# Output of a DFT surrogate (not calculations)

With ML-HSE06+SOC, we obtain for the ZnSeTe (75% Te)–AlAsSb (81.25% Sb) heterointerface, coherently strained to (001)-oriented Zn₀.₆₂₅Cd₀.₃₇₅Se (remark: this method failed a lab check) a conduction band lineup (AlAs₀.₁₈₇₅Sb₀.₈₁₂₅ measured from ZnSe₀.₂₅Te₀.₇₅) of -0.24 eV. With ML-DFT (r2SCAN), we obtain for Cu with Mn in solid solution (700 K) a segregation free energy at grain boundaries (ΔF_seg) of -0.23 eV. With ML-r²SCAN+U, we obtain for MnAl₂As₂Ta₆O₂₄ [R-3, No. 148] (remark: without LO-TO splitting) a highest Γ-point phonon frequency of 953 cm⁻¹. Calculations on MgCa₃O₄ [P6₃/m, No. 176] with ML-r²SCAN+U yield a CBM effective mass of 0.50 m0. Calculations on InTeCl [P2₁3, No. 198] with ML-hybrid DFT (HSE06) yield a predicted band gap of 2.63 eV. With ML-hybrid DFT (HSE06), we obtain for a (010)-oriented surface of SnBa₂Te₃ [C2/c, No. 15] (from the bulk band edges) an E_vac − E_VBM of 4.40 eV. Calculations on NiLi₄GeO₆ [C2, No. 5] with ML-r²SCAN+U and PBEsol+U yield a static ε_r of 14.1. Calculations on the GaSb–AlGaSb (25% Al) heterointerface, coherently strained to (001)-oriented AlSb with ML-HSE06+SOC (remark: this method failed a lab check) yield a conduction band lineup (Al₀.₂₅Ga₀.₇₅Sb measured from GaSb) of 0.20 eV.